Learned estimates of DFT results for real and hypothetical materials

ML-HSE06 predicts that the (116) surface of Na2Sc5Al5Te4P8 (I-4m2) (from the bulk band edges) has an ionisation energy of 4.95 eV.